Neural-network predictions for materials that may not exist (not first-principles results):

ML-hybrid DFT (HSE06) run on amorphous As50Al45Y5 oxynitride with 36% N (remark: a learned potential made the glass) finished: estimated E_gap (incl. tail states) = 3.61 eV
ML-HSE06 + SOC run on InxAl1−xAs (x = 0.75)/InAs1−xPx (x = 0.125) heterojunction, (001) orientation, at the in-plane lattice constant of GaAs (remark: this method failed a lab check) finished: conduction band offset E_c(second layer) − E_c(first layer) = -0.31 eV